Approximate values from a learned model for real and hypothetical materials (not calculations).

[ML-r²SCAN and r²SCAN+rVV10] CdGaAsO in C2/c: low-frequency dielectric constant = 15.4
[ML-r²SCAN+rVV10] Pb (100)/1L-WSi₂N₄ junction: unrelaxed interfacial cleavage energy = 0.28 J m-2